formula & symmetry & system & functional & result \\
\hline
Nb2MgO4 & I41/a & neutral O vacancy, O-rich & ML-DFT-r2SCAN & defect formation energy 5.81 eV \\
tetragonal hafnium cobalt silicide HfCo2Si3 & #139 & - & ML-DFT-r2SCAN & bulk modulus 191 GPa \\